Estimated by a model fitted to DFT

Calculations on the cubic SrMg(110)/orthorhombic NaAlF4(010) interface with estimated r2SCAN+rVV10 (remark: this method failed a lab check: work of separation) yield a work of separation per unit area of 0.32 J m-2.